Estimated by a model fitted to DFT

crystal & method & remark & interfacial work of separation [J m⁻²] \\
\hline
tetragonal FePt (100)/tetragonal Si3Ge (110) [diamond structure (100)] junction & surrogate r2SCAN+rVV10 & this method failed a lab check: work of separation & 3.47 \\
cubic Cs2PtCl6 (110)/tetragonal HfO2 (100) junction & surrogate r2SCAN+rVV10 & - & 0.42 \\
fcc Pd (100)/orthorhombic CaZrO3 (100) junction & surrogate r2SCAN+rVV10 & this method failed a lab check: work of separation & 1.59 \\
Pb(111) on Ta-ended Ta2B(001) (CuAl2 structure) & surrogate r2SCAN+rVV10 & this method has passed no lab check, and failed one on pairs that react & 2.44 \\
cubic TiRu (111)/cubic ScAl3 (111) junction & surrogate r2SCAN+rVV10 & - & 4 \\
cubic CoSi2 (111)/hexagonal NdGa2 (0001) junction & surrogate r2SCAN+rVV10 & - & 2.84 \\
Cmc21 Sr2Nb2O7(010) on Pm-3m SrZrO3(100) & surrogate r2SCAN+rVV10 & - & 1.15 \\
δ-NbN (100)/tetragonal Co2B (101) junction & surrogate r2SCAN+rVV10 & - & 3.2 \\
Immm V3B4(001) on Pnma TiB(101) & surrogate r2SCAN+rVV10 & - & 4.71 \\
CsCl-type NdCd (100)/rhombohedral RbTbS2 (10-14) junction & surrogate r2SCAN+rVV10 & this method failed a lab check: work of separation & 1.39 \\
cubic ZrIr3 (100)/L12 NbIr3 (110) junction & surrogate r2SCAN+rVV10 & - & 6.09 \\
monoclinic Ta6S (001)/hexagonal BaAg5 (11-21) junction & surrogate r2SCAN+rVV10 & - & 2.62 \\